Surrogate-model predictions for known or invented materials (not calculations)

ML-r2SCAN+rVV10 with HSE06 band edges predicts that monolayer SnSe on Pt(100) (remark: this method failed a lab check) has an electron barrier height of 0.7 eV.
ML-r2SCAN+rVV10 with HSE06 band edges predicts that a Bi(0001) contact to 1L-MoS2 (remark: this method failed a lab check) has an electron barrier height of 0.2 eV.
ML-r2SCAN+rVV10 with HSE06 band edges gives monolayer SnO on Al(110) (remark: this method failed a lab check) an electron barrier height of 1.6 eV.
ML-r2SCAN+rVV10 with HSE06 band edges predicts that a Cd(0001) contact to 1L-MoSi2N4 (remark: this method failed a lab check) has an electron barrier height of 0.1 eV.
ML-r2SCAN+rVV10 with HSE06 band edges predicts that a Cd(10-10) contact to 1L-GeSe (remark: this method failed a lab check) has an electron barrier height of 0.8 eV.
ML-r2SCAN+rVV10 with HSE06 band edges predicts that an Al(111) contact to 1L-α-In2Se3 (tetrahedral In down) (remark: this method failed a lab check) has an electron barrier height of 0.2 eV.
ML-r2SCAN+rVV10 with HSE06 band edges predicts that a Td-MoTe2 contact to 1L-MoSi2N4 (remark: this method failed a lab check) has an electron barrier height of 1.0 eV.
ML-r2SCAN+rVV10 with HSE06 band edges predicts that a ZrN(100) contact to 1L-antimonene (remark: this method failed a lab check) has an electron barrier height of 0.5 eV.